Surrogate-model predictions

1. HfO2 [Pca21], Fe_Hf-Y_Hf complex: surrogate HSE06 binding energy in the neutral charge state 0.66 eV